# Surrogate-model predictions

Calculations on amorphous Ti17.6B15.4Hf2.9O64.1 with ML-r2SCAN with HSE06's shift (remark: a learned potential made the glass; this method failed a lab check) yield an estimated Tauc optical gap of 4.22 eV. Calculations on amorphous Ti21Si6.3Ge6O66.7 with ML-r2SCAN with HSE06's shift (remark: a learned potential made the glass; this method failed a lab check) yield an estimated Tauc optical gap of 4.30 eV. With ML-r2SCAN with HSE06's shift, we obtain for amorphous K56La28Hf16 oxide (remark: a learned potential made the glass; this method failed a lab check) an estimated Tauc optical gap of 4.22 eV. Calculations on amorphous TaSiAsSe (atomic ratio Ta:Si:As:Se = 29:9:30:32) with ML-r2SCAN with HSE06's shift (remark: a learned potential made the glass; this method failed a lab check) yield an estimated Tauc optical gap of 1.83 eV.